Values estimated by a neural network for possibly hypothetical materials

We ran ML-r²SCAN with hybrid band edges on a-Ti0.9Ga0.1O1.95 on SiGe3 (remark: a learned potential made the glass; this method failed a lab check) and found that its electron barrier is 0.75 eV. When tetragonal TlBTe2 [I4/mcm] (at T = 300 K) is calculated with ML-r²SCAN+rVV10, the isotopically pure lattice thermal conductivity is 0.72 W/(m K). When monoclinic Ba4LaOs4CrO15 [Cm] is calculated with ML-HSE06 hybrid DFT, the estimated band gap is 0.90 eV. We ran ML-r²SCAN with HSE06 band edges on a ZrTe3 contact on AlAs(001) (remark: this method failed a lab check) and found that its electron barrier is 0.87 eV. When monoclinic ZnIn4Ir [C2/m] is calculated with ML-r2SCAN meta-GGA, the energy of formation is -0.13 eV/atom. When W(110) (Im-3m) grown on monoclinic Ga2O3(100) is calculated with ML-r²SCAN+rVV10 (remark: this method failed a lab check), the work of separation is 1.77 J/m². When ScNi2Sn [Fm-3m] is calculated with ML-r²SCAN+rVV10, the shear modulus is 60 GPa. We ran ML-r²SCAN+U on trigonal Sr3In3SbGe2O14 [P321] (at T = 300 K) and found that its isotopically pure lattice thermal conductivity is 1.07 W/(m K). We ran ML-r²SCAN+rVV10 on Na2PbS2 [P2/m] and found that its mean lattice thermal conductivity with one isotope of each element at 300 K by the Boltzmann equation in r2SCAN is 1.19 W/(m K). When the (102) surface of ThPdSb5 [P4/mmm] is calculated with ML-r2SCAN meta-GGA, the work function is 4.20 eV. We ran ML-r²SCAN+rVV10 on Ir(001) on an ilmenite-structured MgTiO3(0001) substrate (remark: this method failed a lab check) and found that its work of separation is 0.97 J/m². We ran ML-r2SCAN meta-GGA on the (010) surface of Zr2CdSiTe2 [Pccm] and found that its work function is 4.61 eV.